the In0.75Al0.1875Ga0.0625As–AlSb0.5625As0.4375 heterointerface (substrate: AlAs0.5625Sb0.4375(001)) was studied in ML-HSE06 + SOC (remark: this method failed a lab check), where its conduction band step from the first layer to the second layer equals 0.82 eV. amorphous 87.3SiO2–11.2MgO–1.5P2O5 (mol%) was studied in ML-r2SCAN+rVV10 (remark: a learned potential made the glass), where its energy of formation from the elements equals -2.94 eV/atom.